Estimates from a network trained on simulations for known or invented materials.

At the ML-r²SCAN+U level, K2Co3Pt3O10 (P-1) shows a bulk modulus of 84 GPa.
According to ML-DFT-r2SCAN, Zr5Sc2ZnIn2N3 (P4/mmm) has a bulk modulus of 137 GPa.